Surrogate-model predictions

Task: estimate the estimated r2SCAN+rVV10 result for a cubic ThRh3 (111)/tetragonal AlInAs2 (100) [zincblende (110)] junction (remark: this method failed a lab check: work of separation).
Answer: work of separation 2.8 J m-2

Q: What does estimated r2SCAN+rVV10 give for an orthorhombic CrB4 (101)/tetragonal SrWO4 (001) junction (remark: this method failed a lab check: work of separation)?
A: The work of separation is 1 J m-2.

Task: estimate the estimated r2SCAN+rVV10 result for a cubic LaSe (100)/cubic LaB6 (111) junction.
Answer: work of separation 1.2 J m-2

Q: What does estimated r2SCAN+rVV10 give for a trigonal Pr2O2S (0001)/rhombohedral RbDyO2 (10-14) junction?
A: The work of separation is 1 J m-2.

Q: What does estimated r2SCAN+rVV10 give for a cubic Mo (110)/hexagonal Nb3Te4 (10-10) junction?
A: The work of separation is 2.1 J m-2.

Task: estimate the estimated r2SCAN+rVV10 result for a rhombohedral PdCoO2 (01-12)/cubic CoGa (110) junction.
Answer: work of separation 2.3 J m-2

Task: estimate the estimated r2SCAN+rVV10 result for a tetragonal V3B2 (100)/cubic RbGeI3 (100) junction (remark: this method failed a lab check: work of separation).
Answer: work of separation 2 J m-2

Task: estimate the estimated r2SCAN+rVV10 result for a monoclinic Pt3Si (110)/monoclinic In2Ge2O7 (110) junction (remark: this method failed a lab check: work of separation).
Answer: work of separation 1.8 J m-2

Q: What does estimated r2SCAN+rVV10 give for a hexagonal TaS2 (0001)/orthorhombic NiSi (111) junction?
A: The work of separation is 1.7 J m-2.

Q: What does estimated r2SCAN+rVV10 give for Fm-3m LaS(100) on Fm-3m CaO(100) (remark: this method failed a lab check: work of separation)?
A: The work of separation is 0.6 J m-2.

Q: What does estimated r2SCAN+rVV10 give for I4/mcm CuAl2(110) on P63mc BeO(11-20) (remark: this method failed a lab check: work of separation)?
A: The work of separation is 0.7 J m-2.

Q: What does estimated r2SCAN+rVV10 give for a tetragonal AgInS2 (110)/cubic ScAuSn (110) junction?
A: The work of separation is 1.7 J m-2.

Q: What does estimated r2SCAN+rVV10 give for a hexagonal Mg (0001)/hexagonal Y5Ge3 (0001) junction?
A: The work of separation is 1.5 J m-2.

Q: What does estimated r2SCAN+rVV10 give for a cubic V (100)/orthorhombic RbO (001) junction (remark: this method failed a lab check: work of separation)?
A: The work of separation is 0.3 J m-2.

Q: What does estimated r2SCAN+rVV10 give for a trigonal HfTe2 (0001)/cubic YPt3 (111) junction?
A: The work of separation is 1.2 J m-2.

Q: What does estimated r2SCAN+rVV10 give for I4/mmm Bi2O2Te(112) on R-3m NaLuS2(0001)?
A: The work of separation is 0.8 J m-2.

Task: estimate the estimated r2SCAN+rVV10 result for a cubic HoHg (111)/orthorhombic Sn2S3 (001) junction (remark: this method failed a lab check: work of separation).
Answer: work of separation 3 J m-2

Task: estimate the estimated r2SCAN+rVV10 result for a cubic YMg (100)/cubic GdSb (100) junction.
Answer: work of separation 2.4 J m-2

Task: estimate the estimated r2SCAN+rVV10 result for an orthorhombic BaCl2 (001)/hexagonal MgTe (10-10) junction.
Answer: work of separation 0.8 J m-2

Task: estimate the estimated r2SCAN+rVV10 result for Fm-3m Cu(110) on P-6m2 NbN(10-11).
Answer: work of separation 3.1 J m-2

Task: estimate the estimated r2SCAN+rVV10 result for a tetragonal TaMoN (001)/tetragonal TiAl3 (001) junction.
Answer: work of separation 2.2 J m-2

Task: estimate the estimated r2SCAN+rVV10 result for an orthorhombic CuSe2 (010)/hexagonal Re (10-11) junction.
Answer: work of separation 3.3 J m-2

Q: What does estimated r2SCAN+rVV10 give for an orthorhombic Cu2SnTe3 (121)/rhombohedral RbLaS2 (0001) junction (remark: this method failed a lab check: work of separation)?
A: The work of separation is 0.3 J m-2.

Q: What does estimated r2SCAN+rVV10 give for a hexagonal MoN (11-20)/cubic LaPt2 (111) junction?
A: The work of separation is 3.4 J m-2.

Q: What does estimated r2SCAN+rVV10 give for an orthorhombic Ge2ON2 (100)/monoclinic ScAl3N4 (010) [wurtzite (11-20)] junction?
A: The work of separation is 3.1 J m-2.

Q: What does estimated r2SCAN+rVV10 give for a cubic TiC (100)/tetragonal CuInS2 (110) junction (remark: this method failed a lab check: work of separation)?
A: The work of separation is 0.9 J m-2.

Q: What does estimated r2SCAN+rVV10 give for Fd-3m NdPt2(110) on R-3m RbNdO2(10-14) (remark: this method failed a lab check: work of separation)?
A: The work of separation is 1.2 J m-2.

Task: estimate the estimated r2SCAN+rVV10 result for Pm-3m HoTl(100) on Pm-3m TbHg(111).
Answer: work of separation 2.6 J m-2

Q: What does estimated r2SCAN+rVV10 give for a cubic K2PdCl6 (111)/tetragonal Ba2CaWO6 (101) junction?
A: The work of separation is 0.8 J m-2.

Task: estimate the estimated r2SCAN+rVV10 result for a hexagonal C (0001)/rhombohedral Ba3V2O8 (0001) junction (remark: this method failed a lab check: work of separation).
Answer: work of separation 0.3 J m-2

Task: estimate the estimated r2SCAN+rVV10 result for a rhombohedral NaRhO2 (0001)/rhombohedral LaAlO3 (0001) junction.
Answer: work of separation 1.5 J m-2

Task: estimate the estimated r2SCAN+rVV10 result for a cubic HoHg (111)/tetragonal GeO2 (101) junction (remark: this method failed a lab check: work of separation).
Answer: work of separation 3.8 J m-2